| Crystal | Symmetry | Theory | Largest shear component of the piezoelectric strain tensor [pC/N] |
|---|---|---|---|
| Al₃GaP₄ | P-43m, No. 215 | ML-r2SCAN | 0.64 |
| CoCrSbO₆ | P4₂nm, No. 102 | ML-r2SCAN+U and HSE06 | 2.11 |
| Hg2ZnTe3 | Cm | ML-r2SCAN | 5.3 |
| CsCdGe₃Br₉ | C2, No. 5 | ML-r2SCAN+rVV10 and r2SCAN | 31.8 |
| Zn₂TeSe | P-4m2, No. 115 | ML-r2SCAN | 0.92 |
| Tl₅Si₂Ag₅Ge₃Se₂₀ | I-4, No. 82 | ML-r2SCAN+rVV10 and r2SCAN | 21.7 |
| Li₇TaO₆ | R3, No. 146 | ML-r2SCAN | 12.4 |
| LaYV₂Si₂O₁₂ | P312, No. 149 | ML-r2SCAN | 26.4 |
| NaLi₃TiS₄ | P-43m, No. 215 | ML-r2SCAN+rVV10 and r2SCAN | 10.2 |
| SnHgGeSe₄ | Ama2, No. 40 | ML-r2SCAN+rVV10 and r2SCAN | 30.0 |
| Tl₂ZnI₄ | P2₁, No. 4 | ML-r2SCAN+rVV10 and r2SCAN | 23.1 |
| Sr3MgHf4O12 | Pm | ML-r2SCAN | 3.04 |
| CaZnS₂ | Pna2₁, No. 33 | ML-r2SCAN | 56 |
| InSiSbO₆ | P312, No. 149 | ML-r2SCAN | 1.54 |
| Na₂HgI₄ | P2₁, No. 4 | ML-r2SCAN+rVV10 and r2SCAN | 29.6 |
| K2Al2Si3O10 | Fdd2 | ML-r2SCAN | 11.6 |
| Na₈CoO₆ | P6₃cm, No. 185 | ML-r2SCAN+U and HSE06 | 2.11 |
| Th₃Sc₄Ti₆O₂₄ | Cc, No. 9 | ML-r2SCAN | 12.1 |
| Ba₂LuInO₅ | Cmc2₁, No. 36 | ML-r2SCAN | 11.3 |
| In₂ZnNiTe₂Se₂ | C2, No. 5 | ML-r2SCAN | 4.6 |
| MgHgGe₂P₄ | I-4, No. 82 | ML-r2SCAN+rVV10 and r2SCAN | 3.8 |
| GdY₃Te₄O₁₆ | Pmn2₁, No. 31 | ML-r2SCAN | 10.5 |
| Si6Ge4Te5Se3O2 | R3m | ML-r2SCAN+rVV10 and r2SCAN | 26.8 |